Machine-learning estimates, not calculations

1. α-quartz SiO2 [P3221, no. 154], Cu_{Si}-C_{Si}: ML-HSE (remark: shallow levels aren't counted) charge-state transition level (2-/3-) under the CBM 2.67 eV
2. wurtzite AlN, H_{i}-Sn_{Al}: ML-predicted HSE E_bind for (Sn_{Al}–H_{i})•• from Sn_{Al}• + H_{i}• (> 0 is attractive) -0.52 eV
3. Si-I, Pd_{Si}-Pd_{Si}: surrogate HSE E_bind for (Pd_{Si}–Pd_{Si})× from Pd_{Si}× + Pd_{Si}× (> 0 is attractive) 1.27 eV
4. tetragonal ZrO2, interstitial Ar diffusion, neutral: estimated r²SCAN migration barrier 1.28 eV